Machine-learning estimates, not calculations

SiC (F-43m), F migration by the vacancy mechanism, 3C, on Si's site, paired with a vacancy of Si, charge -2 by ML-DFT-r2SCAN -> migration barrier 4.84 eV
monoclinic ZrO2, diffusion of O-site Te via O vacancies, 2+ charge state by ML-estimated DFT-HSE06 -> migration barrier 2.71 eV